formula	space group	case	functional	result
Au2 Ni1 Zn3	P4/mmm, #123	-	ML-r2SCAN	predicted band-gap energy (incl. SOC) 0.00 eV
Bi1 Mg5 Pt2 V2 Zn6	P-3m1, #164	-	ML-r2SCAN	reflectance (λ = 650 nm) 58.3 %
Ga3 La2 Pd4 Si1	P-4m2, #115	-	ML-r2SCAN	localized surface plasmon resonance quality factor −ε1/ε2 at 633 nm 0.58
Mg2 N2 Sr1	C2/m, #12	at T = 300 K	ML-r2SCAN	lattice thermal conductivity along [001] 5.1 W/mK
Ce1 Te2 Zn1	Amm2, #38	-	ML-r²SCAN+rVV10	lowest plasmon energy 14.7 eV
YbSi	P21/m	-	ML-r2SCAN	ρλ 21.5 ×10⁻¹⁶ Ω m²
Co7 Mg42 Ru7 Sn14 W6	P-62m, #189	-	ML-r2SCAN	interband ε2 at 3 eV 16.3
Ca1 F2 H2 Rb2	I4/mmm, #139	-	ML-r²SCAN + spin-orbit coupling	spin splitting of the valence band 0.00 meV